Machine-learning estimates, not calculations

film of Na (110) on TiSi (110) / ML-r²SCAN+rVV10 (remark: this method has passed no lab check, and failed one on pairs that react) / work of separation W$_{sep}$ 1.04 J/m2
monoclinic ZrTe$_3$ (001) grown on orthorhombic Sr$_3$GeO (100) / ML-r²SCAN+rVV10 (remark: this method failed a lab check: work of separation) / work of separation W$_{sep}$ 1.14 J/m2
α-Al (111) grown on orthorhombic HfSi (001) / ML-r²SCAN+rVV10 / work of separation W$_{sep}$ 2.15 J/m2
Fd-3m LaRu2(111) on Pmn21 Te2SO7(110) / ML-r²SCAN+rVV10 (remark: this method failed a lab check: work of separation) / work of separation W$_{sep}$ 2.34 J/m2
cubic Nb$_3$Sn (110) grown on monoclinic Cu$_2$SnS$_3$ (010) / ML-r²SCAN+rVV10 (remark: this method failed a lab check: work of separation) / work of separation W$_{sep}$ 3.88 J/m2
rhombohedral BaNiF$_6$ (10$\bar{1}$0) grown on monoclinic InTaO$_4$ (010) / ML-r²SCAN+rVV10 / work of separation W$_{sep}$ 0.63 J/m2
chalcopyrite CuInTe$_2$ (110) grown on orthorhombic PtO$_2$ (010) / ML-r²SCAN+rVV10 / work of separation W$_{sep}$ 1.44 J/m2
rock-salt ThP (100) grown on orthorhombic BaZnF$_4$ (110) / ML-r²SCAN+rVV10 (remark: this method failed a lab check: work of separation) / work of separation W$_{sep}$ 1.18 J/m2
orthorhombic Nb$_2$C (100) grown on PbFCl-type BaHCl (001) / ML-r²SCAN+rVV10 (remark: this method failed a lab check: work of separation) / work of separation W$_{sep}$ 0.75 J/m2
hexagonal NiSb (10$\bar{1}$1) grown on α-MoB (001) / ML-r²SCAN+rVV10 / work of separation W$_{sep}$ 2.98 J/m2
fluorite ThO$_2$ (110) grown on cubic K$_2$SiF$_6$ (110) / ML-r²SCAN+rVV10 / work of separation W$_{sep}$ 0.6 J/m2
tetragonal CuAlSe$_2$ (110) grown on orthorhombic MoO$_3$ (100) / ML-r²SCAN+rVV10 / work of separation W$_{sep}$ 0.64 J/m2
CrB-type NiB (010) grown on orthorhombic Ag$_3$Sn (001) / ML-r²SCAN+rVV10 / work of separation W$_{sep}$ 2.12 J/m2
B$_{27}$-TiB (210) grown on orthorhombic Te$_2$SO$_7$ (010) / ML-r²SCAN+rVV10 (remark: this method failed a lab check: work of separation) / work of separation W$_{sep}$ 0.91 J/m2
orthorhombic Cu$_3$Sn (100) grown on cubic Rb$_2$Se (111) / ML-r²SCAN+rVV10 (remark: this method failed a lab check: work of separation) / work of separation W$_{sep}$ 0.41 J/m2
L12 Ni$_3$Si (111) grown on fcc Co (100) / ML-r²SCAN+rVV10 / work of separation W$_{sep}$ 4.3 J/m2
Fm-3m Ir(111) on P-3m1 MgAl2C2(0001) / ML-r²SCAN+rVV10 (remark: this method failed a lab check: work of separation) / work of separation W$_{sep}$ 3.1 J/m2
film of Li (110) on Ta-terminated tungsten carbide-type TaN (10$\bar{1}$1) / ML-r²SCAN+rVV10 (remark: this method has passed no lab check, and failed one on pairs that react) / work of separation W$_{sep}$ 2.13 J/m2
FeB-type ZrGe (110) grown on orthorhombic PtSi (101) / ML-r²SCAN+rVV10 / work of separation W$_{sep}$ 2.6 J/m2
half-Heusler LiAlSi(110)/rhombohedral LiCoO2(10-14) interface / ML-r²SCAN+rVV10 / work of separation W$_{sep}$ 1.88 J/m2
loellingite FeAs$_2$ (010) grown on tetragonal Bi$_2$O$_2$Se (103) / ML-r²SCAN+rVV10 / work of separation W$_{sep}$ 0.57 J/m2
P63/m Nb3Se4(10-10) on Fm-3m PbS(110) / ML-r²SCAN+rVV10 (remark: this method failed a lab check: work of separation) / work of separation W$_{sep}$ 0.95 J/m2
monoclinic Ga$_2$O$_3$ (100) grown on delafossite CuCrO$_2$ (1$\bar{1}$02) / ML-r²SCAN+rVV10 / work of separation W$_{sep}$ 1.95 J/m2
Pm-3m PdCu3(110) on Fm-3m SnF3(110) / ML-r²SCAN+rVV10 (remark: this method failed a lab check: work of separation) / work of separation W$_{sep}$ 1.3 J/m2
tetragonal BaSrTi$_2$O$_6$ (100) [perovskite (110)] grown on cubic RbCaF$_3$ (110) / ML-r²SCAN+rVV10 / work of separation W$_{sep}$ 1.23 J/m2
R-3m PtCoO2(0001) on I4/mcm CuAl2(101) / ML-r²SCAN+rVV10 / work of separation W$_{sep}$ 5.62 J/m2
P4/nmm WO3(001) on P63mc GaN(11-20) / ML-r²SCAN+rVV10 / work of separation W$_{sep}$ 0.8 J/m2
MoSi2-type TaNi$_2$ (001) grown on orthorhombic KAs (010) / ML-r²SCAN+rVV10 (remark: this method failed a lab check: work of separation) / work of separation W$_{sep}$ 1.38 J/m2
hexagonal TaB$_2$ (10$\bar{1}$2) grown on hexagonal YCu$_5$ (10$\bar{1}$0) / ML-r²SCAN+rVV10 / work of separation W$_{sep}$ 3.26 J/m2
Pm-3n W(110) on Fm-3m ScB12(110) / ML-r²SCAN+rVV10 / work of separation W$_{sep}$ 5.63 J/m2
orthorhombic Co$_2$Si (101) grown on hexagonal Zn (0001) / ML-r²SCAN+rVV10 / work of separation W$_{sep}$ 2.97 J/m2
α-W (111) grown on tetragonal Zr$_2$Ni (110) / ML-r²SCAN+rVV10 / work of separation W$_{sep}$ 4.55 J/m2